# Predictions of a model fitted to DFT for possibly hypothetical materials

ML-HSE06 hybrid DFT run on Rb3TaO4 (Pnma, orthorhombic) finished: estimated E_gap = 5.14 eV
ML-evGW0 run on Sr2Co2ScN3 (Pmc21, orthorhombic) finished: estimated E_gap = 0.77 eV